Estimated by a model fitted to DFT

## 4H-SiC in P63mc, Cd on C's site next to a vacancy of C
ML-HSE06 results
energy released by the reaction Cd_C(-1) + v_C(0) → Cd_C–v_C(-1): 3.06 eV

## C-type Y2O3, magnesium substituting for yttrium next to zinc replacing an yttrium atom
ML-predicted HSE06 results
binding energy (positive if they attract) (Mg_Y(0) + Zn_Y(0) → Mg_Y–Zn_Y(0)): 0.95 eV